Surrogate-model predictions (not first-principles results)

ML-r2SCAN+U run on NaCaMnV₂(PO₄)₃ in C2/c, no. 15 finished: predicted VBM–CBM gap = 2.4 eV